# Machine-learning estimates for real and hypothetical materials (not calculations)

an ML model of a learned potential predicts that glassy Si<sub>0.89</sub>Ti<sub>0.07</sub>Mg<sub>0.04</sub>O<sub>1.734</sub>N<sub>0.151</sub> has a mass density (ρ) of 2.32 g/cc.
ML-r2SCAN with HSE06 band edges predicts that N<sub>As</sub> in ordered Ga<sub>0.75</sub>Al<sub>0.25</sub>As in P-43m, No. 215 (in the growth regime where the defect forms most readily) (remark: further charges may be stable) has a midgap formation energy of 2.53 eV.